Estimated by a model fitted to DFT

crystal  functional  remark  work of separation [J/m²]
Pt2B (0001) grown on Ti8C5 (01-15)  surrogate r2SCAN+rVV10  -  4.31
I-4 ZnAl2Te4(100) on Pnma CaMnO3(010)  surrogate r2SCAN+rVV10  -  0.61
Fm-3m Ag(110) on Pm-3m TmAu(111)  surrogate r2SCAN+rVV10  -  2.33
V3Sn (100) grown on ThN (100)  surrogate r2SCAN+rVV10  -  2.8
HoRh (100) grown on LiC (011)  surrogate r2SCAN+rVV10  this method failed a lab check: work of separation  1.68
Hf2S (10-12) grown on LaVO4 (010)  surrogate r2SCAN+rVV10  this method failed a lab check: work of separation  2.23
AuSn (0001) grown on Ti4O5 (101)  surrogate r2SCAN+rVV10  -  2.83
I41/amd Mo2N(001) on P63/mmc Cd(0001)  surrogate r2SCAN+rVV10  -  1.85
Ag (001) on a N-terminated δ-MoN-type MoN (11−20) substrate  surrogate r2SCAN+rVV10  this method has passed no lab check, and failed one on pairs that react  1.15
Ru (0001) grown on Al2Ge2O7 (11-1)  surrogate r2SCAN+rVV10  this method failed a lab check: work of separation  1.25
Fm-3m ThGe(100) on Pm-3m TbMg(100)  surrogate r2SCAN+rVV10  -  2.08
R3c BiFeO3(11-20) on Cmc21 Bi2SiO5(110)  surrogate r2SCAN+rVV10  -  1.22